Estimates from a network trained on simulations for materials that may not exist (not first-principles results):

When Ag₄CaCuMg₂ in R3̄m is calculated with ML-r2SCAN meta-GGA, the Pugh's ratio B/G is 3.3.
When BrF₃Ge₃Se₈Zr in C2 (at T = 300 K) is calculated with ML-r2SCAN meta-GGA, the four-phonon scattering as a percentage of all scattering of heat-carrying phonons is 19.
We ran ML-DD-RSH-CAM on Nb on Zr's site in BaZrO3 in I4/mcm (remark: further charges may be stable) and found that its (−1/0) level's depth below the conduction band minimum is 0.7 eV.
We ran ML-r2SCAN meta-GGA on NaO₆SbU in P2₁/c and found that its crystal binding energy relative to isolated atoms is 5.3 eV atom⁻¹.